Predictions of a model fitted to DFT for real and hypothetical materials.

the PbHf0.25Ti0.75O3/NaTaO3 interface grown on NdScO3(001) was studied in an ML model of a dielectric-dependent hybrid + spin-orbit coupling (remark: this method failed a lab check), where its VBO (first layer − the second layer) equals 1.0 eV. Within an ML model of a dielectric-dependent hybrid + spin-orbit coupling, the LaScO3/Ba0.5Sr0.5Hf0.25Sn0.75O3 interface grown on BiGa0.75In0.25O3(001) (remark: this method failed a lab check) is found to have a VBO (first layer − the second layer) of 0.7 eV. Within an ML model of a dielectric-dependent hybrid + spin-orbit coupling, the PbTiO3/BiScO3 interface grown on PrScO3(001) (remark: this method failed a lab check) is found to have a VBO (first layer − the second layer) of 0.3 eV. Within an ML model of a dielectric-dependent hybrid + spin-orbit coupling, the CaZrO3/La0.5Bi0.5ScO3 interface grown on PrCoO3(001) (remark: this method failed a lab check) is found to have a VBO (first layer − the second layer) of -1.3 eV.